Crystal  Symmetry  Case  Method  Remark  Result
melt-quenched amorphous Si0.62Mg0.24Al0.14O1.69  -  -  ML-r2SCAN meta-GGA  a learned potential made the glass  estimated bandgap energy with band tails included 4.43 eV
NaAlSiSe4  I-4  Al vacancy, in the growth that favours it most  ML-r2SCAN+rVV10 with HSE06 band edges  further charges may be stable  formation energy (E_F = E_g/2) 1.49 eV
HoCr2Bi6IO16  Ccc2, #37  at 300 K  ML-r2SCAN+U  -  isotope-pure lattice thermal conductivity (LTC) 0.83 W m-1 K-1
Dy3GaO6  Cmc21, #36  point defect V_O  ML-HSE06 hybrid DFT  further charges may be stable; 4f levels left out  (+/0) defect level above the top of the valence band 4.09 eV